Estimates, from a fitted model

For each compound: ML-estimated ionization potential I_p [eV]; ML-estimated ΔH_f [eV/atom]; ML-estimated atomic volume [Å^3]; ML-estimated band gap energy [eV]
GaBiH9C3Cl3: 6.90, -0.28, 14.71, 3.55
BaFMnSe: 4.41, -2.4, 22.2, 2.12
Sn3N3.9As0.1: 5.94, 0.01, 13.21, 1.83
Rb2LaAg2Te4N5: 4.41, -0.24, 24.9, 1.40
CI2: 5.80, 0.46, 32.4, 2.55
Ba₂I₅K: 6.25, -2.0, 43.1, 4.86
Sn₀.₉₅Ti₀.₀₅O: 4.99, -1.5, 18.35, 1.47
CuGdNSe: 4.68, -1.1, 16.97, 1.12
ZrS₁.₀₅Se₀.₉₅: 6.52, -1.6, 23.8, 1.41
BaCoSeF: 3.98, -2.2, 20.3, 1.32
K₂Na₀.₉₇Ag₀.₀₃Sb: 2.56, -0.51, 36.6, 1.02
LiH₂IrC₆O₆: 7.61, -0.8, 12.76, 3.59
KCd4Mo3As9: 4.73, -0.21, 23.2, 0.60
BiLi₃Se₃: 5.72, -1.0, 21.9, 1.35
ZrS₀.₇Se₁.₃: 6.42, -1.6, 24.2, 1.31
AgFH₃N: 6.48, -0.65, 10.71, 4.13